Estimates for ideal, clean interfaces

[estimated r2SCAN+rVV10] Cmcm YGe(001) on Fm-3m Au(110): W_sep = 2.8 J m-2
[estimated r2SCAN+rVV10] CoGa (110)/TiS3 (10-1) interface (remark: this method failed a lab check: work of separation): W_sep = 1.1 J m-2
[estimated r2SCAN+rVV10] P63/mmc CuS(0001) on I4/mmm TiAl3(112): W_sep = 1.9 J m-2
[estimated r2SCAN+rVV10] Pnma YF3(010) on F-43m ZnTe(110): W_sep = 0.3 J m-2
[estimated r2SCAN+rVV10] TiB (101)/VP (10-10) interface: W_sep = 3.5 J m-2
[estimated r2SCAN+rVV10] R32 Ni3S2(21-31) on I-4 Ni3P(110): W_sep = 1.6 J m-2
[estimated r2SCAN+rVV10] P63/mmc Re(10-10) on P63/mmc Dy(0001): W_sep = 4 J m-2
[estimated r2SCAN+rVV10] Im-3m V(110) on P-3m1 ZrTe2(0001): W_sep = 1.8 J m-2
[estimated r2SCAN+rVV10] Pm-3m YB6(111) on Pm-3m SrHg(111): W_sep = 1.5 J m-2
[estimated r2SCAN+rVV10] Ir2P (110)/CuAu3 (111) interface: W_sep = 2.7 J m-2
[estimated r2SCAN+rVV10] PbTe (110)/Ag2SiO3 (010) interface: W_sep = 1 J m-2
[estimated r2SCAN+rVV10] Tl(0001) on YVO4(110) (zircon structure) (remark: this method failed a lab check: a work of adhesion's change between two substrates): W_sep = 0.5 J m-2
[estimated r2SCAN+rVV10] Cd (0001)/PdGe (011) interface: W_sep = 1.5 J m-2
[estimated r2SCAN+rVV10] Pm-3m PaIr3(111) on Pnnm RuP2(010) (remark: this method failed a lab check: work of separation): W_sep = 4 J m-2
[estimated r2SCAN+rVV10] NiAl(110) on Si-ended Mo3Si(110) (A15 structure) (remark: this method has passed no lab check, and failed one on pairs that react): W_sep = 3.1 J m-2
[estimated r2SCAN+rVV10] BaNiO3 (10-10)/SiS2 (100) interface: W_sep = 0.2 J m-2
[estimated r2SCAN+rVV10] ThN (100)/Na2Te (110) interface (remark: this method failed a lab check: work of separation): W_sep = 0.6 J m-2
[estimated r2SCAN+rVV10] NiAl (110)/SrMoO4 (112) interface (remark: this method failed a lab check: work of separation): W_sep = 0.8 J m-2
[estimated r2SCAN+rVV10] Pm-3m HoTl(100) on F-43m BAs(110) (remark: this method failed a lab check: work of separation): W_sep = 2.6 J m-2
[estimated r2SCAN+rVV10] Al (111) on top of Mg-terminated MgB2 (0001) (remark: this method has passed no lab check, and failed one on pairs that react): W_sep = 1.8 J m-2
[estimated r2SCAN+rVV10] Co2MnSi (111)/Mo2GaC (0001) interface: W_sep = 5 J m-2
[estimated r2SCAN+rVV10] Pt (110)/Co2Si (100) interface: W_sep = 4.6 J m-2
[estimated r2SCAN+rVV10] ZrSi2 (010)/NdCd (100) interface: W_sep = 3.8 J m-2
[estimated r2SCAN+rVV10] Fm-3m Rh(110) on Pnnm RuAs2(101) (remark: this method failed a lab check: work of separation): W_sep = 3.3 J m-2